Surrogate-model predictions

[ML-r²SCAN+rVV10] P63/mmc BaAgSb(0001) on P3121 AlPO4(0001): ideal work of separation (W_sep) = 1.59 J m-2
[ML-r²SCAN+rVV10] Ni3C(01-12) [R-3c] grown on PdCoO2(0001) [R-3m]: ideal work of separation (W_sep) = 4.4 J m-2
[ML-r²SCAN+rVV10] TaO2(100) [P4_2/mnm] grown on ScAl3N4(010) [Cm] [wurtzite (11-20)] (remark: this method failed a lab check: work of separation): ideal work of separation (W_sep) = 1.84 J m-2
[ML-r²SCAN+rVV10] P63/mcm Zr5Si3(10-10) on Pnma SrTa2O6(100) (remark: this method failed a lab check: work of separation): ideal work of separation (W_sep) = 2.09 J m-2
[ML-r²SCAN+rVV10] NbC(100) [Fm-3m] grown on CdSe(110) [F-43m] (remark: this method failed a lab check: work of separation): ideal work of separation (W_sep) = 0.7 J m-2
[ML-r²SCAN+rVV10] TiN(001)–Y-terminated YB2(0001) (aluminium diboride structure) interface (remark: this method has passed no lab check, and failed one on pairs that react): separation work = 1.74 J m-2
[ML-r²SCAN+rVV10] Pd(001)–LaOCl(001) (matlockite structure) interface (remark: this method failed a lab check: a work of adhesion's change between two substrates): separation work = 0.74 J m-2
[ML-r²SCAN+rVV10] MgWO4(010) [P2/c] grown on AlN(10-10) [P6_3mc]: ideal work of separation (W_sep) = 2.03 J m-2
[ML-r²SCAN+rVV10] Fd-3m HfMo2(100) on Pnma CaTiO3(001) (remark: this method failed a lab check: work of separation): ideal work of separation (W_sep) = 2.43 J m-2
[ML-r²SCAN+rVV10] AgMg(110)–YF3(001) (β-YF3 structure) interface (remark: this method failed a lab check: a work of adhesion's change between two substrates): separation work = 0.68 J m-2
[ML-r²SCAN+rVV10] Al(110) [Fm-3m] grown on ThNi2(0001) [P6/mmm]: ideal work of separation (W_sep) = 3.8 J m-2
[ML-r²SCAN+rVV10] R-3m RbTmS2(0001) on P21/m PbTi3O7(001): ideal work of separation (W_sep) = 0.71 J m-2
[ML-r²SCAN+rVV10] I4/mmm WSi2(001) on R-3m CdCl2(0001) (remark: this method failed a lab check: work of separation): ideal work of separation (W_sep) = 0.25 J m-2
[ML-r²SCAN+rVV10] NdHg(100) [Pm-3m] grown on Pd3Sn(100) [Pm-3m]: ideal work of separation (W_sep) = 3.6 J m-2
[ML-r²SCAN+rVV10] I-42d CuPN2(101) on P-4m2 InGaSb2(001) [zincblende (100)]: ideal work of separation (W_sep) = 1.73 J m-2
[ML-r²SCAN+rVV10] Fm-3m LaSb(100) on F-43m YNiSb(110) (remark: this method failed a lab check: work of separation): ideal work of separation (W_sep) = 1.32 J m-2
[ML-r²SCAN+rVV10] NbB2(10-11) [P6/mmm] grown on Au(100) [Fm-3m]: ideal work of separation (W_sep) = 2.64 J m-2
[ML-r²SCAN+rVV10] SrH2(100) [Pnma] grown on Sb2S3(100) [Pnma]: ideal work of separation (W_sep) = 0.45 J m-2
[ML-r²SCAN+rVV10] LaNbO4(22-1) [C2/c] grown on La2O3(0001) [P-3m1]: ideal work of separation (W_sep) = 1.65 J m-2
[ML-r²SCAN+rVV10] C2/c Cu6Sn5(001) on I-4 ZnAl2Se4(100) (remark: this method failed a lab check: work of separation): ideal work of separation (W_sep) = 0.46 J m-2
[ML-r²SCAN+rVV10] In(110) [I4/mmm] grown on ThN(100) [Fm-3m]: ideal work of separation (W_sep) = 1.49 J m-2
[ML-r²SCAN+rVV10] YP(100) [Fm-3m] grown on ZrRh3(100) [Pm-3m]: ideal work of separation (W_sep) = 3.99 J m-2
[ML-r²SCAN+rVV10] ZrRu(100) [Pm-3m] grown on CdS(11-20) [P6_3mc] (remark: this method failed a lab check: work of separation): ideal work of separation (W_sep) = 2.45 J m-2
[ML-r²SCAN+rVV10] Co(0001)–B-terminated MgB2(10−14) (aluminium diboride structure) interface (remark: this method has passed no lab check, and failed one on pairs that react): separation work = 2.96 J m-2